{"formula": "ZrIrGa", "sg": "Pnma", "xc": "ML-DFT-r2SCAN", "minimum plasma energy ħω_p [eV]": 3.05}